According to ML-r²SCAN, In dissolved in Rh at 600 K has a grain-boundary segregation free energy ΔG_seg of -0.53 eV.
According to ML-r²SCAN, In dissolved in Co at 550 K has a grain-boundary segregation free energy ΔG_seg of -0.68 eV.